Estimated by a model fitted to DFT

{"formula": "hexagonal Hf(10-11) on top of face-centered cubic Ac(100)", "xc": "ML-predicted r2SCAN+rVV10", "W_sep [J/m^2]": 2.15}
{"formula": "monoclinic Ir4Si5(001) on top of antifluorite Be2C(111)", "xc": "ML-predicted r2SCAN+rVV10", "remark": "this method failed a lab check: work of separation", "W_sep [J/m^2]": 1.79}
{"formula": "tetragonal MnIr(112) on top of rhombohedral Bi4Se3(0001)", "xc": "ML-predicted r2SCAN+rVV10", "W_sep [J/m^2]": 1.84}
{"formula": "TiSi2(010) [Cmcm] on top of tetragonal Pt2Si(101)", "xc": "ML-predicted r2SCAN+rVV10", "W_sep [J/m^2]": 3.46}
{"formula": "cubic LuRh2(111) on top of 413 MAX phase AlTi4N3(0001)", "xc": "ML-predicted r2SCAN+rVV10", "W_sep [J/m^2]": 5.61}
{"formula": "hexagonal NbAu2(10-11) on top of tetragonal TaTe4(100)", "xc": "ML-predicted r2SCAN+rVV10", "W_sep [J/m^2]": 1.38}
{"formula": "film of Sr(001) on Al-terminated V2AlC(0001)", "xc": "ML-predicted r2SCAN+rVV10", "remark": "this method has passed no lab check, and failed one on pairs that react", "W_sep [J/m^2]": 1.41}
{"formula": "hexagonal YCu5(0001) on top of orthorhombic YF3(010)", "xc": "ML-predicted r2SCAN+rVV10", "remark": "this method failed a lab check: work of separation", "W_sep [J/m^2]": 0.73}
{"formula": "Im-3m Li(100) on Fm-3m YN(100)", "xc": "ML-predicted r2SCAN+rVV10", "remark": "this method failed a lab check: work of separation", "W_sep [J/m^2]": 1.31}
{"formula": "CrB-type TaB(010) on top of cubic NbC(100)", "xc": "ML-predicted r2SCAN+rVV10", "W_sep [J/m^2]": 6.18}
{"formula": "orthorhombic NiSi(111) on top of cubic LuPd(100)", "xc": "ML-predicted r2SCAN+rVV10", "W_sep [J/m^2]": 3.61}
{"formula": "hexagonal SrIn2P2(10-10) on top of cubic VFeSb(110)", "xc": "ML-predicted r2SCAN+rVV10", "W_sep [J/m^2]": 1.54}
{"formula": "P63/mmc Ti2GaN(0001) on I4/mmm NbGa3(112)", "xc": "ML-predicted r2SCAN+rVV10", "W_sep [J/m^2]": 4.02}
{"formula": "I4/mcm Ni2B(101) on I4/mcm W5Si3(100)", "xc": "ML-predicted r2SCAN+rVV10", "W_sep [J/m^2]": 3.51}
{"formula": "inverse perovskite Ti3AlN(110) on top of orthorhombic PdGe(111)", "xc": "ML-predicted r2SCAN+rVV10", "W_sep [J/m^2]": 4.11}
{"formula": "Pm-3m ZrRh3(100) on I4/m Zr5Te4(110)", "xc": "ML-predicted r2SCAN+rVV10", "W_sep [J/m^2]": 2.62}
{"formula": "P63/mmc SrAgP(10-12) on I4/mmm K2UO4(001)", "xc": "ML-predicted r2SCAN+rVV10", "W_sep [J/m^2]": 0.58}
{"formula": "hexagonal Pt2B(0001) on top of γ-Mg2GeO4(111)", "xc": "ML-predicted r2SCAN+rVV10", "remark": "this method failed a lab check: work of separation", "W_sep [J/m^2]": 2.05}
{"formula": "hexagonal MoTe2(0001) on top of cubic K2Pt(111)", "xc": "ML-predicted r2SCAN+rVV10", "W_sep [J/m^2]": 0.34}
{"formula": "hexagonal Ta5N6(10-10) on top of chalcopyrite CuBS2(101)", "xc": "ML-predicted r2SCAN+rVV10", "remark": "this method failed a lab check: work of separation", "W_sep [J/m^2]": 2.73}
{"formula": "film of CuAu(101) on AlF3(01−12)", "xc": "ML-predicted r2SCAN+rVV10", "remark": "this method failed a lab check: a work of adhesion's change between two substrates", "W_sep [J/m^2]": 0.45}
{"formula": "hexagonal WN(10-10) on top of cubic V3Si(110)", "xc": "ML-predicted r2SCAN+rVV10", "W_sep [J/m^2]": 3.83}
{"formula": "film of W(110) on ZnF2(110)", "xc": "ML-predicted r2SCAN+rVV10", "remark": "this method failed a lab check: a work of adhesion's change between two substrates", "W_sep [J/m^2]": 0.93}
{"formula": "Fm-3m LaSb(100) on P-4m2 InGaAs2(100) [zincblende (110)]", "xc": "ML-predicted r2SCAN+rVV10", "remark": "this method failed a lab check: work of separation", "W_sep [J/m^2]": 0.71}